1. O5 Sr3 Ti1 in No. 130, neutral titanium monovacancy (VTi), Ti-rich: ML-r2SCAN meta-GGA ΔEf 13.71 eV
2. Cs8Fe8SnGe15O48 in P-4m2: ML-r2SCAN+U predicted band-gap energy 3.19 eV
3. RbPbF3 in R3m: ML-r2SCAN meta-GGA average electron effective mass 0.67 m_0
4. Ba3GeO (010) covered by HoHg (111): ML-r2SCAN+rVV10 with HSE06 band edges (remark: this method failed a lab check; 4f levels left out) barrier height ΦBn 0.41 eV